# A fitted model's guesses for possibly hypothetical materials (not calculations)

According to ML-r2SCAN meta-GGA, Ba2TeSi6 in No. 191 has a cohesion energy of 4.18 eV per atom.

According to ML-r²SCAN+U and HSE06, Co3CdSe4 in No. 215 has a wavenumber of the highest-lying longitudinal polar phonon of 252 cm^-1.

According to ML-r2SCAN meta-GGA, Hf3WN6 in No. 36 has a frequency ω of the strongest infrared-active mode of 551 cm^-1.

According to ML-r²SCAN+rVV10, LiYI4 in No. 12 has a VB1–VB2 splitting of 0.075 eV.